Properties predicted by machine learning (not first-principles results).

According to ML-DFT (r2SCAN), rhombohedral Sr$_2$Ag$_{12}$Al$_5$ [R-3m] has a bandwidth of hyperbolic dispersion of 0.000 eV. At the ML-DFT (r2SCAN) level, hexagonal Tc$_2$FeAl$_3$ [P6$_3$/mmc] shows a bandwidth of hyperbolic dispersion of 0.000 eV. At the ML-DFT (r2SCAN) level, Zr2ScTaRu4 [P4mm] shows a bandwidth of hyperbolic dispersion of 0.000 eV. At the ML-DFT (r2SCAN) level, tetragonal Au$_5$W$_3$ [P4/mmm] shows a bandwidth of hyperbolic dispersion of 0.000 eV. At the ML-DFT (r2SCAN) level, orthorhombic PdAu$_3$Al$_3$ [Pmmn] shows a bandwidth of hyperbolic dispersion of 0.000 eV. At the ML-DFT (r2SCAN) level, orthorhombic La$_3$Zn$_4$Sn$_4$ [Immm] shows a bandwidth of hyperbolic dispersion of 0.000 eV. According to ML-DFT (r2SCAN), hexagonal Ti$_6$V$_2$CrIr$_7$ [P6$_3$mc] has a bandwidth of hyperbolic dispersion of 0.000 eV. According to ML-DFT (r2SCAN), MgAg2Ga [P63/mmc] has a bandwidth of hyperbolic dispersion of 0.001 eV. At the ML-DFT (r2SCAN) level, hexagonal Ca$_2$Ni$_3$Zn [P6$_3$/mmc] shows a bandwidth of hyperbolic dispersion of 0.000 eV. According to ML-DFT (r2SCAN), orthorhombic Ta$_4$S$_3$O$_3$ [Pmma] has a bandwidth of hyperbolic dispersion of 0.041 eV. At the ML-DFT (r2SCAN) level, ScTi4Ni2Mo4 [C2/m] shows a bandwidth of hyperbolic dispersion of 0.000 eV. According to ML-DFT (r2SCAN), tetragonal SCaIr$_2$Si$_2$ [P4mm] has a bandwidth of hyperbolic dispersion of 0.001 eV. At the ML-r2SCAN+rVV10 level, Hf2PS2 [R-3m] shows a bandwidth of hyperbolic dispersion of 0.681 eV. At the ML-DFT (r2SCAN) level, orthorhombic HfZr$_2$CoCu$_2$In$_3$ [Amm2] shows a bandwidth of hyperbolic dispersion of 0.000 eV. At the ML-DFT (r2SCAN) level, tetragonal Sc$_2$MgGeSn [P4/mmm] shows a bandwidth of hyperbolic dispersion of 0.000 eV. According to ML-DFT (r2SCAN), Ti2Ni9Pd [P4/mmm] has a bandwidth of hyperbolic dispersion of 0.000 eV.